Calculated results with some random noise added

approximate HSE06 predicts that Mg on Hf's site next to W on Hf's site in monoclinic HfO2 (P21/c) has a binding energy (positive if they attract) (Mg_Hf(-2) + W_Hf(-1) → Mg_Hf–W_Hf(-3)) of -0.59 eV.